At the ML-DFT (r2SCAN) level, Mg2Ir in I4/mmm, No. 139 shows an electrical resistivity at 300 K of 8.1 μΩ cm.